Values estimated by a neural network for possibly hypothetical materials (not first-principles results).

SrTm2S4 [Pnma], at 300 K / ML-r²SCAN / anharmonic phonon line width in % of frequency (heat-capacity-weighted average) 1.87
Al$_{2}$MgSe$_{4}$ [I$\bar{4}$], at 300 K / ML-r²SCAN / anharmonic phonon line width in % of frequency (heat-capacity-weighted average) 0.73
Mo$_{2}$PrTlO$_{8}$ [Pbcn], at 300 K / ML-r²SCAN / anharmonic phonon line width in % of frequency (heat-capacity-weighted average) 5.14
LiLuCl4 [Imma], at 300 K / ML-r²SCAN+U / anharmonic phonon line width in % of frequency (heat-capacity-weighted average) 5.36
V$_{2}$NbMgRbO$_{10}$ [P4/mmm], at 300 K / ML-r²SCAN / anharmonic phonon line width in % of frequency (heat-capacity-weighted average) 6.71
IrMgLuO$_{6}$ [P4$_{2}$nm], at 300 K / ML-r²SCAN+U / anharmonic phonon line width in % of frequency (heat-capacity-weighted average) 1.89
ZrGdSrNaO$_{5}$ [P$\bar{1}$], at 300 K / ML-r²SCAN / anharmonic phonon line width in % of frequency (heat-capacity-weighted average) 4.67
La$_{2}$O$_{3}$ [Ia$\bar{3}$], at 300 K / ML-r²SCAN / anharmonic phonon line width in % of frequency (heat-capacity-weighted average) 2.34